Surrogate-model predictions

At the surrogate r²SCAN+rVV10 level, the fcc Ag(111)/tetragonal Nb5Si3(110) interface shows a work of separation of 2.73 J/m².
According to surrogate r²SCAN+rVV10, the cubic Fe3O4(100)/rhombohedral Ni3Se2(10-11) interface has a work of separation of 1.27 J/m².